Neural-network predictions.

We ran ML-r2SCAN on Ga2ZnCaP3N (space group #2) (absolute temperature 300 K) and found that its four phonon percent of heat carrying phonons scattering is 7.4.